Estimates, from a fitted model

# ML-estimated enthalpy of formation from the elements [eV per atom]; ML-estimated bulk modulus B [GPa]; ML-estimated melting temperature T_m [K]
diphosphorus trisulfide | -0.25 14 576
YbTl2 | -0.38 42 1025
NbIr2 | -0.49 310 2554
V3.2Ge0.8 | -0.31 180 1978
V10Ge7 | -0.40 150 1791
oxygen monofluoride | -0.08 4.5 105
YbRh | -0.73 120 1670
SrI2(H2O)2 | -1.37 21 652
CsRbSm3F11 | -4.05 53 1305
P2IrO7 | -1.89 58 1087
tungsten(VI) iodide | -0.14 12 566
Zn3C4Se3Cl2O15 | -1.27 30 751
Sm2FeN3 | -1.30 160 1922
BaEr6S8 | -2.30 76 2150
Cs3Mg2Bi2Br13 | -1.45 13 798
NdRu4Si | -0.32 180 1979